Rough figures, taken from calculations and perturbed at random

## 4H-SiC (P63mc), complex of a Si_C substitution and a H_i interstitial
approximate HSE06 results
energy lowering upon pairing, Si_C(0) + H_i(+1) → Si_C–H_i(+1): 0.28 eV

## β-Ga2O3, S_O substitutional defect immediately neighbouring a vacancy left by a missing Ga atom
approximate HSE06 results
remark: S_O–v_Ga(+3) can rearrange into a lower defect; S_O–v_Ga can rearrange into a lower defect; v_Ga(+1) can rearrange into a lower defect; the host may rearrange around v_Ga(+1); v_Ga can rearrange into a lower defect
binding energy of the pair in charge state +3: 7.01 eV

## α-Al2O3, F atom occupying an O site next to Y on the Al site
approximate HSE06 results
binding energy (positive if they attract) (F_O(-1) + Y_Al(0) → F_O–Y_Al(-1)): 0.98 eV

## C (Fd-3m), Sn replacing a C atom next to the C vacancy
approximate HSE06 results
binding energy (positive if they attract) (Sn_C(0) + v_C(+1) → Sn_C–v_C(+1)): 9.72 eV

## rock-salt MgO, complex of Al on the Mg site and N at an O site
approximate HSE06 results
pair binding energy at total charge +2: -0.48 eV

## β-Si3N4 (P63/m), N vacancy beside a C_Si substitution
approximate HSE06 results
remark: C_Si–v_N(-3) can rearrange into a lower defect; C_Si–v_N can rearrange into a lower defect
binding energy (positive if they attract) (C_Si(-2) + v_N(-1) → C_Si–v_N(-3)): 1.57 eV

## monoclinic HfO2 (P21/c), one Y atom in place of a host Hf atom adjacent to a single Ta atom replacing Hf
approximate HSE06 results
association energy for Ta_Hf(0) + Y_Hf(-1) → Ta_Hf–Y_Hf(-1): 0.26 eV

## C-type Y2O3, Al on Y's site next to interstitial H
approximate HSE06 results
neutral complex dissociation energy: 0.57 eV

## zinc-blende AlAs, Te on As's site next to a vacancy of Al
approximate HSE06 results
remark: v_Al can rearrange into a lower defect
reaction energy gain for Te_As(+1) + v_Al(-2) → Te_As–v_Al(-1): 1.49 eV

## wurtzite AlN, C on N's site next to Si on Al's site
approximate HSE06 results
binding energy (positive if they attract) (C_N(-1) + Si_Al(+1) → C_N–Si_Al(0)): 1 eV

## zinc-blende GaAs, substitutional As on the Ga site directly beside a single As atom replacing Ga
approximate HSE06 results
remark: the host may rearrange around As_Ga–As_Ga(0)
binding energy of the pair in charge state 0: 0.12 eV

## InGaZnO4 (P2/m), W_In-V_In complex, an ordered alloy
approximate HSE06 results
remark: W_In(+3) may not be converged
binding energy for W_In(+3) + v_In(-1) → W_In–v_In(+2): 1.55 eV

## 2H-WS2 (P63/mmc), complex of Cl replacing a S atom and a vacant W site
approximate HSE06 results
pair binding energy (Cl_S(+1) + v_W(-1) → Cl_S–v_W(0)): 2.1 eV

## bixbyite In2O3 (Ia-3), Sn on the In site beside Hf replacing an In atom
approximate HSE06 results
binding energy (positive if they attract) (Fermi level at the conduction band's bottom): -0.33 eV

## anatase (TiO2), Nb_Ti substitution beside a F atom occupying an O site
approximate HSE06 results
complex binding energy, F_O(+1) + Nb_Ti(+1) → F_O–Nb_Ti(+2): -0.32 eV

## wurtzite GaN (P63mc), In on Ga's site next to Sn on Ga's site
approximate HSE06 results
binding energy associated with In_Ga(0) + Sn_Ga(+1) → In_Ga–Sn_Ga(+1): -0.2 eV